{"formula": "amorphous Fe58W25Ca11Mo6", "xc": "ML-r2SCAN", "remark": "a learned potential made the glass", "density (d) [g/cc]": 9.60}
{"formula": "tetragonal BaCs2Np2S7", "sg": "I4/mmm, No. 139", "case": "temperature: 300", "xc": "ML-r2SCAN+rVV10", "directionally averaged lattice thermal conductivity κ_l at 300 K for a monoisotopic composition (Peierls–Boltzmann equation, r2SCAN) [W/mK]": 1.25}